Note: every value here is a machine-learned estimate of the named method's result; none was calculated or measured. Some random noise has been added.

The table lists the ML-HSE06 pair binding energy for As on the N sublattice adjacent to a single Hf interstitial in bulk hexagonal BN (remark: all defects neutral) as 1.2 eV.
The pairwise binding energy for the Ti interstitial captured by a single Ca vacancy in CaF2 (Fm-3m) (remark: all defects neutral), according to ML-HSE06, is about 11.9 eV.
Based on ML-HSE06, the binding energy for an interstitial W atom immediately neighbouring an extra N atom between lattice sites in zinc-blende ZnTe (remark: all defects neutral) is estimated at 4.3 eV.
Question: For MoS2 (P63/mmc) with an interstitial H atom sitting right next to P substituting for S, what is the binding energy (neutral pair relative to its separate neutral parts, positive if bound) in ML-HSE06? Answer: 2.5 eV.
